These calculated values have been blurred a little, so none is exact

approximate DFT-HSE06 predicts that the S_O–C_O center in monoclinic gallium oxide has a charge-state transition level (2+/0) under the CBM of 2.65 eV. approximate DFT-HSE06 predicts that the H_i–In_Zn center in zinc selenide has a charge-state transition level (2+/0) under the CBM of 1.06 eV. approximate DFT-HSE06 gives Li on Zn's site next to Mg on Zn's site in InGaZnO4 [P2/m] (an ordered alloy) a charge-state transition level (0/1-) under the CBM of 2.75 eV. approximate DFT-HSE06 gives a V_Zr center in monoclinic zirconia [P21/c] (remark: the host may rearrange around v_Zr(-1); v_Zr can rearrange into a lower defect) a charge-state transition level (1-/4-) under the CBM of 3.08 eV. approximate DFT-HSE06 predicts that the N_i–Si_Hf center in monoclinic hafnium oxide [P21/c] has a charge-state transition level (2+/1+) under the CBM of 3.58 eV. approximate DFT-HSE06 gives Al on Ga's site next to interstitial N in wurtzite GaN [P63mc] a charge-state transition level (0/1-) under the CBM of 0.84 eV. approximate DFT-HSE06 gives the Y_Al–C_Al center in alpha-alumina (remark: the host may rearrange around C_Al–Y_Al(+3)) a charge-state transition level (3+/2+) under the CBM of 8.45 eV. approximate DFT-HSE06 predicts that the H_i–S_C center in carbon [Fd-3m] has a charge-state transition level (0/1-) under the CBM of 0.18 eV.